Values estimated by a neural network for materials that may not exist (not calculations)

With ML-DD-RSH-CAM, we obtain for antisite yttrium on the copper sublattice (Y_Cu) in Y2CuFeO5 (yttrium copper iron oxide) [P31m, trigonal] (remark: further charges may be stable) a transition level above valence band (+1/0) of 2.81 eV.
With ML-HSE, we obtain for a copper interstitial (Cu_i) in Se [P3_121, trigonal] (remark: further charges may be stable) a transition level above valence band (+1/0) of 0.95 eV.
Calculations on antimony substituting for zinc (Sb_Zn) in CsTbZnSe3 (cesium terbium zinc selenide) [Cmcm, orthorhombic] with ML-DD-RSH-CAM (remark: further charges may be stable; 4f levels left out) yield a transition level above valence band (+1/0) of 2.19 eV.
With ML-HSE, we obtain for palladium substituting for magnesium (Pd_Mg) in MgBe3S4 (magnesium beryllium sulfide) [P-43m, cubic] (remark: further charges may be stable) a transition level above valence band (+1/0) of 0.57 eV.
Calculations on La on P's site in KTh2(PO4)3 [P213] with ML-HSE (remark: further charges may be stable) yield a transition level above valence band (+1/0) of 1.48 eV.
Calculations on antisite aluminum on the oxygen sublattice (Al_O) in Al3 In6 O28 Sc3 Ta4 [R3, rhombohedral] with ML-HSE (remark: further charges may be stable) yield a transition level above valence band (+1/0) of 4.17 eV.
Calculations on germanium substituting for tin (Ge_Sn) in BeSnAs2 (beryllium tin arsenide) [I-42d, tetragonal] with ML-r2SCAN with HSE06 band edges (remark: further charges may be stable) yield a transition level above valence band (+1/0) of 0.01 eV.
Calculations on Ge on B's site in Sr3B2S6 [C2/c] with ML-r2SCAN with HSE06 band edges (remark: further charges may be stable) yield a transition level above valence band (+1/0) of 1.45 eV.
Calculations on bromine substituting for selenium (Br_Se) in BiSe2 (bismuth selenide) [C2/m, monoclinic] with ML-DD-RSH-CAM (remark: further charges may be stable) yield a transition level above valence band (+1/0) of 1.08 eV.
With ML-DD-RSH-CAM, we obtain for antisite tellurium on the silicon sublattice (Te_Si) in Hg2 Si1 Te4 [Pnma, orthorhombic] (remark: further charges may be stable) a transition level above valence band (+1/0) of 0.40 eV.
With ML-HSE, we obtain for a hydrogen interstitial (H_i) in MnFeHfN3 (manganese iron hafnium nitride) [Pc, monoclinic] (remark: further charges may be stable) a transition level above valence band (+1/0) of 1.50 eV.
With ML-DD-RSH-CAM, we obtain for O vacancy in Na2H22C14N2O11 [C2/c] (remark: further charges may be stable) a transition level above valence band (+1/0) of 2.82 eV.